Estimated by a model fitted to DFT

Pnma Pd3B(001) on Im-3m Mo(110) was studied in ML-r2SCAN+rVV10, where its work per unit area to separate the interface into two free surfaces equals 4.26 J/m^2. Ca4As2O (101)/CaI2 (0001) was studied in ML-r2SCAN+rVV10, where its work per unit area to separate the interface into two free surfaces equals 0.27 J/m^2. Within ML-r2SCAN+rVV10, AuSn (10-11)/NbTe4 (100) is found to have a work per unit area to separate the interface into two free surfaces of 0.77 J/m^2. Within ML-r2SCAN+rVV10, Mo3Te4 (10-11)/MnPS3 (001) (remark: this method failed a lab check: work of separation) is found to have a work per unit area to separate the interface into two free surfaces of 0.22 J/m^2. V3Sb (100)/PaAs2 (001) was studied in ML-r2SCAN+rVV10, where its work per unit area to separate the interface into two free surfaces equals 2.38 J/m^2. Fm-3m ScS(100) on P63/mmc BN(0001) was studied in ML-r2SCAN+rVV10 (remark: this method failed a lab check: work of separation), where its work per unit area to separate the interface into two free surfaces equals 0.31 J/m^2. Within ML-r2SCAN+rVV10, NiAs (10-10)/MgRh2O4 (110) (remark: this method failed a lab check: work of separation) is found to have a work per unit area to separate the interface into two free surfaces of 2.21 J/m^2. Mo2N (001)/Ti3AlC (100) was studied in ML-r2SCAN+rVV10, where its work per unit area to separate the interface into two free surfaces equals 5.09 J/m^2. TiSi2 (010) [Cmcm]/NiSi3P4 (102) was studied in ML-r2SCAN+rVV10 (remark: this method failed a lab check: work of separation), where its work per unit area to separate the interface into two free surfaces equals 2.45 J/m^2. Within ML-r2SCAN+rVV10, Ti3AlN (100)/AlNbO4 (001) (remark: this method failed a lab check: work of separation) is found to have a work per unit area to separate the interface into two free surfaces of 1.44 J/m^2. TaRuSb (110)/Ba2SnO4 (001) was studied in ML-r2SCAN+rVV10, where its work per unit area to separate the interface into two free surfaces equals 1.65 J/m^2. I4/m Ti4O5(100) on Fm-3m LaTe(100) was studied in ML-r2SCAN+rVV10, where its work per unit area to separate the interface into two free surfaces equals 1.25 J/m^2.